Estimated by a model fitted to DFT

According to ML-predicted r²SCAN+rVV10, Fm-3m Pd(111) on Fm-3m Co2MnSn(111) has a work of separation of 4.21 J/m².

According to ML-predicted r²SCAN+rVV10, tetragonal TaRu(101) on tetragonal barium molybdate (101) (remark: this method failed a lab check: work of separation) has a work of separation of 1.14 J/m².

According to ML-predicted r²SCAN+rVV10, trigonal titanium ditelluride (0001) on orthorhombic tungsten diphosphide (111) has a work of separation of 0.64 J/m².

At the ML-predicted r²SCAN+rVV10 level, tetragonal Ba2Nb5O9(001) on orthorhombic nickel monoboride (010) shows a work of separation of 1.9 J/m².

At the ML-predicted r²SCAN+rVV10 level, cubic chromium(100) on rhombohedral PtCoO2(0001) shows a work of separation of 5.8 J/m².

At the ML-predicted r²SCAN+rVV10 level, P63/mmc Li3As(0001) on P-3m1 MgBr2(0001) shows a work of separation of 0.26 J/m².

According to ML-predicted r²SCAN+rVV10, cubic LiGa(110) on rhombohedral RbHoSe2(10-14) (remark: this method failed a lab check: work of separation) has a work of separation of 0.71 J/m².

At the ML-predicted r²SCAN+rVV10 level, trigonal hafnium ditelluride (0001) on cubic rubidium bromide (110) (remark: this method failed a lab check: work of separation) shows a work of separation of 0.2 J/m².

At the ML-predicted r²SCAN+rVV10 level, orthorhombic zinc germanium nitride (100) on titanium dioxide (110) (P4_2/mnm) shows a work of separation of 1.4 J/m².

According to ML-predicted r²SCAN+rVV10, hexagonal Ru2B3(10-12) on tetragonal manganese dioxide (100) (remark: this method failed a lab check: work of separation) has a work of separation of 2.71 J/m².

At the ML-predicted r²SCAN+rVV10 level, cubic indium phosphide (110) on rhombohedral barium titanate (11-20) shows a work of separation of 1.13 J/m².

According to ML-predicted r²SCAN+rVV10, tetragonal MnPd(110) on cubic diiridium phosphide (110) has a work of separation of 3.58 J/m².

According to ML-predicted r²SCAN+rVV10, Fd-3m ZrW2(111) on Pm-3m ScPt3(100) has a work of separation of 5.51 J/m².

According to ML-predicted r²SCAN+rVV10, Fm-3m GeTe(110) on Pnma AlO2H(100) has a work of separation of 0.35 J/m².

At the ML-predicted r²SCAN+rVV10 level, hexagonal zirconium monotelluride (10-11) on cubic yttrium dodecaboride (110) shows a work of separation of 3.33 J/m².

According to ML-predicted r²SCAN+rVV10, tetragonal CuMnAs(001) on monoclinic copper germanium selenide (010) (remark: this method failed a lab check: work of separation) has a work of separation of 1.79 J/m².

According to ML-predicted r²SCAN+rVV10, orthorhombic barium disilicate (100) on orthorhombic indium monosulfide (010) has a work of separation of 0.27 J/m².

At the ML-predicted r²SCAN+rVV10 level, hexagonal Zr5Al3C(10-10) on tetragonal AlGaAs2(100) [zincblende (110)] (remark: this method failed a lab check: work of separation) shows a work of separation of 2.06 J/m².

According to ML-predicted r²SCAN+rVV10, Pm-3m HfRu(111) on Pm-3m VIr3(111) has a work of separation of 4.75 J/m².

According to ML-predicted r²SCAN+rVV10, I4/mmm Pa(110) on Pm-3m YZn(111) has a work of separation of 2.73 J/m².

According to ML-predicted r²SCAN+rVV10, hafnium oxide (100) (polar orthorhombic hafnia structure) with a cadmium(0001) overlayer (remark: this method failed a lab check: a work of adhesion's change between two substrates) has a work of separation of 0.55 J/m².

At the ML-predicted r²SCAN+rVV10 level, cubic gallium phosphide (110) on rhombohedral sodium lutetium sulfide (10-14) shows a work of separation of 0.64 J/m².

At the ML-predicted r²SCAN+rVV10 level, cubic cobalt(II,III) oxide (100) on monoclinic tricalcium tungstate (001) shows a work of separation of 2.83 J/m².

At the ML-predicted r²SCAN+rVV10 level, hexagonal NbAu2(10-10) on hexagonal thallium(10-10) shows a work of separation of 2.24 J/m².

According to ML-predicted r²SCAN+rVV10, hexagonal zirconium(10-10) on cubic Sc4C3(100) (remark: this method failed a lab check: work of separation) has a work of separation of 3.12 J/m².

At the ML-predicted r²SCAN+rVV10 level, Pm-3m TiRu(100) on Fm-3m Ir(100) shows a work of separation of 6.52 J/m².

According to ML-predicted r²SCAN+rVV10, orthorhombic dinickel silicide (100) on cubic niobium-germanium(100) has a work of separation of 4.67 J/m².

At the ML-predicted r²SCAN+rVV10 level, Cmcm HfSi2(010) on C2/m MgV2O6(001) (remark: this method failed a lab check: work of separation) shows a work of separation of 2.13 J/m².

According to ML-predicted r²SCAN+rVV10, orthorhombic hafnium digermanide (010) on cubic indium monotelluride (110) has a work of separation of 1.33 J/m².

At the ML-predicted r²SCAN+rVV10 level, cubic ScRh3(100) on hexagonal ZrNi3(10-10) shows a work of separation of 4.67 J/m².

According to ML-predicted r²SCAN+rVV10, cubic tantalum(110) on hexagonal thallium indium disulfide (10-10) (remark: this method failed a lab check: work of separation) has a work of separation of 2.12 J/m².

At the ML-predicted r²SCAN+rVV10 level, cubic HoTl(110) on rhombohedral neodymium aluminate (10-14) (remark: this method failed a lab check: work of separation) shows a work of separation of 1.85 J/m².